Surrogate-model predictions for materials that may not exist (not first-principles results):

crystal	symmetry	theory	formation energy [eV per atom]
TeBr3	P-1	ML-r²SCAN+rVV10	-0.3
GaMn2Li	P4/mmm	ML-DFT (r2SCAN)	-0.1